Estimated by a model fitted to DFT

Sc2O3 in Ia-3, +2 state of Cu(i), bixbyite by surrogate r2SCAN → migration enthalpy 1.33 eV
ZrO2, Si in interstitial configuration [+2], monoclinic by ML-estimated r2SCAN → migration energy 2.64 eV
bixbyite Y2O3, S substituting O and migrating via a O vacancy carrying total charge +2 by ML-predicted r2SCAN → activation energy for migration 1.88 eV
Ga2O3 in C2/m, diffusion of interstitial vanadium, β-phase, q=+2 by ML-r²SCAN → migration barrier 0.88 eV
ZrSiO4, Cd in interstitial configuration, q = 0, zircon-type by ML-predicted r2SCAN → migration barrier 0.2 eV
HfO2 in P21/c, beryllium hopping via vacancies, monoclinic, on Hf's site, paired with a vacancy of Hf, charge -6 by estimated r2SCAN → long-range migration barrier 1.96 eV
wurtzite GaN, diffusing Cl interstitials carrying total charge +3 by ML-HSE06 → long-range migration barrier 1.62 eV
C, C-site Re with an adjacent C vacancy with charge 0, diamond-cubic by ML-predicted HSE06 → diffusion barrier 8.68 eV
bixbyite In2O3, +1 state of the Cl_O–V_O complex by ML-estimated r2SCAN → migration enthalpy 2.69 eV
germanium, Sb_Ge bound to a nearest-neighbour Ge vacancy in the -2 charge state by ML-r2SCAN → diffusion barrier 0.94 eV
TiO2, Au interstitial with charge -1, rutile by ML-predicted HSE06 → migration barrier 1.2 eV
rutile SnO2, mobile interstitial Ge in the +4 charge state by ML-HSE06 → kinetic barrier to long-range diffusion 0.43 eV
SiC in P63mc, vacancy-assisted K on C sites (with V_C) with charge +1, 4H by estimated r2SCAN → migration energy 4.71 eV
CaF2 in Fm-3m, indium migration by the interstitial mechanism, fluorite-type, charge +1 by ML-predicted r2SCAN → migration barrier 1.16 eV
NiSi2, substitutional Sn on the Si sublattice diffusing with a Si vacancy, fluorite-type by ML-estimated r2SCAN → hopping barrier for long-range diffusion 1.75 eV
zinc-blende ZnSe, diffusing Fe interstitials with charge +2 by ML-estimated r2SCAN → migration barrier 0.6 eV
Hf0.5Zr0.5O2 in hafnia's polar orthorhombic form, with Hf and Zr in alternate (001) planes, Re_int [+3] by ML-estimated HSE06 → hopping barrier for long-range diffusion 2.55 eV
CdTe in F-43m, Sn substituting Cd and migrating via a Cd vacancy [-2], zinc-blende by ML-r2SCAN → rate-limiting migration barrier 1.37 eV
zinc-blende ZnTe, interstitial Ge with charge -2 by ML-estimated r2SCAN → migration barrier 0.77 eV
α-Al2O3, diffusing Sn interstitials in the +2 charge state by ML-r2SCAN → migration barrier 2.47 eV
AlAs in F-43m, O interstitial [-2], zinc-blende by ML-estimated HSE06 → rate-limiting migration barrier 2.09 eV
gallium monoarsenide (GaAs) in No. 216, interstitial vanadium diffusion, zinc-blende, singly positive by estimated r²SCAN → migration barrier 0.93 eV
Si2N2O, diffusing Mn interstitials, q = +3, orthorhombic by ML-predicted r2SCAN → migration barrier 0.59 eV
rock-salt TaC, Cl_C–V_C complex by ML-predicted r2SCAN → migration barrier 3.46 eV
orthorhombic NiSi, B_Ni–V_Ni complex by surrogate r2SCAN → migration barrier 1.91 eV
ZnS in F-43m, migration of interstitial Mo, zinc-blende, charge +4 by ML-estimated r2SCAN → migration enthalpy 1.44 eV
SiO2, diffusing Au interstitials in charge state 0, α-quartz by ML-estimated HSE06 → activation energy for migration 0.3 eV
tetragonal SnO, interstitial vanadium diffusion, net charge 0 by ML-predicted DFT-HSE06 → migration barrier 0.89 eV
GeO2, diffusing As interstitials in charge state +5, α-quartz by estimated HSE06 → activation energy for migration 1.51 eV
TiC in Fm-3m, vacancy-mediated As diffusion, rock-salt, on C's site, paired with a vacancy of C by surrogate r2SCAN → long-range migration barrier 4.48 eV
zinc-blende GaP, F_P–V_P pair in the -1 charge state by estimated HSE06 → migration energy 2.72 eV
La2O3 in P-3m1, substitutional Cl on the O sublattice diffusing with a O vacancy [+3], hexagonal by ML-predicted r2SCAN → diffusion barrier 1.28 eV